- ML PdS2 contacted by VS2: ML-r2SCAN+rVV10 with HSE06 band edges (remark: this method failed a lab check) Ec − EF at the interface 1.44 eV
- ML antimonene contacted by Sc(10-10): ML-r2SCAN+rVV10 with HSE06 band edges (remark: this method failed a lab check) Ec − EF at the interface 1.27 eV
- ML PtS2 contacted by CoSi2(111): ML-r2SCAN+rVV10 with HSE06 band edges (remark: this method failed a lab check) Ec − EF at the interface 1.02 eV
- ML HfSe2 contacted by Mg(10-10): ML-r2SCAN+rVV10 with HSE06 band edges (remark: this method failed a lab check) Ec − EF at the interface 0.16 eV
- ML GaSe contacted by W(110): ML-r2SCAN+rVV10 with HSE06 band edges (remark: this method failed a lab check) Ec − EF at the interface 1.14 eV
- ML MoSSe (Se side down) contacted by NbSe2: ML-r2SCAN+rVV10 with HSE06 band edges (remark: this method failed a lab check) Ec − EF at the interface 1.73 eV
- monolayer MoSe2 on TiSe2: ML-r2SCAN+rVV10 with HSE06 band edges (remark: this method failed a lab check) Ec − EF at the interface 1.54 eV
- ML MoTe2 contacted by PdBi2: ML-r2SCAN+rVV10 with HSE06 band edges (remark: this method failed a lab check) Ec − EF at the interface 0.37 eV
- ML TiS3 contacted by Cu(111): ML-r2SCAN+rVV10 with HSE06 band edges (remark: this method failed a lab check) Ec − EF at the interface 0.19 eV
- ML WSi2N4 contacted by Pb(111): ML-r2SCAN+rVV10 with HSE06 band edges (remark: this method failed a lab check) Ec − EF at the interface 0.64 eV
- monolayer PdS2 on W(111): ML-r2SCAN+rVV10 with HSE06 band edges (remark: this method failed a lab check) Ec − EF at the interface 1.31 eV
- ML PtS2 contacted by Co(10-10): ML-r2SCAN+rVV10 with HSE06 band edges (remark: this method failed a lab check) Ec − EF at the interface 1.31 eV
- monolayer SnS2 on AuAl2(111): ML-r2SCAN+rVV10 with HSE06 band edges (remark: this method failed a lab check) Ec − EF at the interface 0.35 eV
- ML PdSe2 contacted by Ru(10-11): ML-r2SCAN+rVV10 with HSE06 band edges (remark: this method failed a lab check) Ec − EF at the interface 1.14 eV
- ML BiOI contacted by TiSe2: ML-r2SCAN+rVV10 with HSE06 band edges (remark: this method failed a lab check) Ec − EF at the interface 0.63 eV
- monolayer arsenene on Y(10-10): ML-r2SCAN+rVV10 with HSE06 band edges (remark: this method failed a lab check) Ec − EF at the interface 1.28 eV
- ML SnS2 contacted by Sn(101): ML-r2SCAN+rVV10 with HSE06 band edges (remark: this method failed a lab check) Ec − EF at the interface 0.19 eV
- ML α-In2Se3 (octahedral In down) contacted by Ag(100): ML-r2SCAN+rVV10 with HSE06 band edges (remark: this method failed a lab check) Ec − EF at the interface -0.55 eV
- ML GeS contacted by Cu(100): ML-r2SCAN+rVV10 with HSE06 band edges (remark: this method failed a lab check) Ec − EF at the interface 0.87 eV
- ML InSe contacted by Sb(0001): ML-r2SCAN+rVV10 with HSE06 band edges (remark: this method failed a lab check) Ec − EF at the interface 0.39 eV
- ML α-In2Se3 (tetrahedral In down) contacted by VTe2: ML-r2SCAN+rVV10 with HSE06 band edges (remark: this method failed a lab check) Ec − EF at the interface 0.87 eV
- ML ZrS3 contacted by Cu(111): ML-r2SCAN+rVV10 with HSE06 band edges (remark: this method failed a lab check) Ec − EF at the interface 0.15 eV
- ML HfSe2 contacted by Pt3Sn(111): ML-r2SCAN+rVV10 with HSE06 band edges (remark: this method failed a lab check) Ec − EF at the interface 0.32 eV
- ML Sb2Te3 contacted by HfN(100): ML-r2SCAN+rVV10 with HSE06 band edges (remark: this method failed a lab check) Ec − EF at the interface -0.41 eV